Values estimated by a neural network.

| compound | theory | remark | density (d) [g/cm3] |
|---|---|---|---|
| amorphous aluminum boron silicon oxynitride (Al₀.₄₈B₀.₂₇Si₀.₂₅O₀.₇₁₃N₀.₆₀₈) | ML-r2SCAN+rVV10 | a learned potential made the glass | 2.78 |